Formula & Space group & Case & Theory & Energy separation between the deepest defect level and the nearest band edge [eV] \\
\hline
FeGeSi$_{30}$ & P1, #1 & S$_{i}$ & ML-r2SCAN, against HSE06's band edges & 0.424 \\